Machine-learning estimates, not calculations

At the ML-predicted hybrid DFT (HSE06) level, a nearest-neighbor Cuᵢ–C_Hf pair in monoclinic hafnia (space group P2₁/c, #14) shows a binding energy (energy released on pairing) for Fermi level at the host's own trapped hole's level of 0.49 eV.
According to ML-estimated DFT (r2SCAN), the indium–vacancy pair moving on the silicon sublattice in 3C-silicon carbide (1- charge state) has a migration barrier of 4.61 eV.
According to surrogate hybrid DFT (HSE06), a nearest-neighbor Feᵢ–Feᵢ pair in diamond cubic silicon (space group Fd3̄m, #227) has a binding energy (energy released on pairing) for Feᵢ[0] + Feᵢ[0] → (Feᵢ-Feᵢ)[0] of 0.35 eV.